Surrogate-model predictions

Q: What does ML-estimated r2SCAN+rVV10 give for cubic NbN(100) on trigonal Ni₂In₃(10-10)?
A: The work of separation is 1.73 J m-2.

Task: estimate the ML-estimated r2SCAN+rVV10 result for cubic NbRh₃(100) on cubic TaIr₃(111).
Answer: work of separation 5.44 J m-2

Q: What does ML-estimated r2SCAN+rVV10 give for tetragonal Hf₂Si(211) on cubic Cr(100)?
A: The work of separation is 3.18 J m-2.

Q: What does ML-estimated r2SCAN+rVV10 give for hexagonal MgB₂(10-11) on cubic TiRe(100)?
A: The work of separation is 4.32 J m-2.

Q: What does ML-estimated r2SCAN+rVV10 give for cubic TbMg(110) on trigonal SiTe₂(0001)?
A: The work of separation is 2.09 J m-2.

Task: estimate the ML-estimated r2SCAN+rVV10 result for cubic LaMg(100) on orthorhombic NiSb₂(101).
Answer: work of separation 2.38 J m-2

Q: What does ML-estimated r2SCAN+rVV10 give for W(100) [Pm-3n] on rhombohedral Mo₃Te₄(10-11)?
A: The work of separation is 2.65 J m-2.

Task: estimate the ML-estimated r2SCAN+rVV10 result for P63cm GdInO3(10-10) on Pna21 ZnCl2(010).
Answer: work of separation 1.29 J m-2

Q: What does ML-estimated r2SCAN+rVV10 give for Pnnm FeAs2(001) on P63mc AlN(10-10)?
A: The work of separation is 1.75 J m-2.

Task: estimate the ML-estimated r2SCAN+rVV10 result for Fm-3m Al(111) on R-3m BaTiF6(11-20) (remark: this method failed a lab check: work of separation).
Answer: work of separation 0.43 J m-2

Q: What does ML-estimated r2SCAN+rVV10 give for tetragonal Cu₂ZnSnSe₄(100) on tetragonal ThOSe(001)?
A: The work of separation is 0.43 J m-2.

Task: estimate the ML-estimated r2SCAN+rVV10 result for tetragonal CoPt(100) on orthorhombic LaRh(001).
Answer: work of separation 3.63 J m-2

Q: What does ML-estimated r2SCAN+rVV10 give for cubic PrMg₂(110) on HfO₂(110) [Pca2₁] (remark: this method failed a lab check: work of separation)?
A: The work of separation is 2.03 J m-2.

Task: estimate the ML-estimated r2SCAN+rVV10 result for Pbcn Mo2C(010) on Pm-3m HoMg(100).
Answer: work of separation 3.76 J m-2

Q: What does ML-estimated r2SCAN+rVV10 give for hexagonal NbSi₂(0001) on tetragonal YSi₂(001)?
A: The work of separation is 2.47 J m-2.

Q: What does ML-estimated r2SCAN+rVV10 give for tetragonal ZrSiO₄(100) on tetragonal CuGaS₂(101)?
A: The work of separation is 0.64 J m-2.

Task: estimate the ML-estimated r2SCAN+rVV10 result for I-42m Cu2CdSnS4(001) on R-3m AgScO2(0001).
Answer: work of separation 1.37 J m-2

Task: estimate the ML-estimated r2SCAN+rVV10 result for Cmcm CaAg(010) on R-3m Sr3P2O8(0001) (remark: this method failed a lab check: work of separation).
Answer: work of separation 0.89 J m-2

Task: estimate the ML-estimated r2SCAN+rVV10 result for tetragonal Si₃Ge(112) [diamond structure (110)] on hexagonal LiO(11-20).
Answer: work of separation 3.42 J m-2

Task: estimate the ML-estimated r2SCAN+rVV10 result for tetragonal CdGeAs₂(100) on rhombohedral NaRhO₂(0001).
Answer: work of separation 0.87 J m-2

Task: estimate the ML-estimated r2SCAN+rVV10 result for orthorhombic YGe₃(010) on tetragonal Ta₂B(001).
Answer: work of separation 4.33 J m-2

Task: estimate the ML-estimated r2SCAN+rVV10 result for cubic SiC₂N₄(110) on tetragonal CuAlSe₂(110).
Answer: work of separation 0.49 J m-2

Task: estimate the ML-estimated r2SCAN+rVV10 result for tetragonal Ir₃Si(101) on cubic HfMo₂(111).
Answer: work of separation 6.35 J m-2

Q: What does ML-estimated r2SCAN+rVV10 give for Cmcm Pd3Te2(110) on I4/mmm Mn2Au(001)?
A: The work of separation is 2.7 J m-2.